an ML model of the study of adsorption in HSE06+D4 (starting from r2SCAN's structures) gives the (130) surface of CrGe2 (Cmcm) an adsorption energy of CO by HSE06+D4 of -1.4 eV. ML-r2SCAN+rVV10 with HSE06 band edges gives Im-3m W(111) on P-421m AgYTe2(001) (remark: this method failed a lab check) an electron barrier of 0.4 eV. ML-r2SCAN with HSE06 band edges gives Zr(Y) in Ba2YSbO6 (Fm-3m) (growth conditions giving the lowest defect formation energy) (remark: further charges may be stable) a formation energy with Fermi level in mid gap of -0.3 eV. an ML model of a dielectric-dependent hybrid+SOC gives SrSnO3/Ba0.5Pb0.5ZrO3 on BiSc0.25In0.75O3(001) (remark: this method failed a lab check) a hole barrier from the first layer into the second of -1.1 eV.